Estimates, from a fitted model

# ML-estimated direct energy gap [electronvolts]; ML-estimated Debye temperature [K]
Cu6Ge5Pb3S16, 2.01, 260
Fe3CdNa3F11, 4.13, 369
Cd3CaK12Cl20, 6.25, 207
TlYSe2, 2.26, 194
BaSe5Ti2, 0.77, 220
Sb3Al3Ru, 0.82, 293
TcO1.96B0.04, 0.70, 560
MoLaN3, 1.91, 432
OH6SiCuC2Cl2, 4.28, 249
AgErO2, 4.32, 271
CuSO3, 3.07, 343
TcBaS3, 1.09, 260
RuSi3P3, 1.84, 580
InSb2 (space group Pnnm), 0.54, 188
monoclinic Ni0.95Mn0.05WO4 (space group P2/c), 2.73, 422
Rb2AgBi0.44In0.56Br6, 2.64, 141
Rb9Sm3In2S12, 3.45, 191
Bi0.85Sb0.15SBr, 2.02, 150
DySI, 3.58, 165
LuAgRb2Br6, 4.38, 135
Se0.53Sn0.47S, 1.84, 208
Sb2PbS4, 1.66, 190
CdFe2Se3, 1.19, 198
GaP0.96Bi0.04, 2.13, 418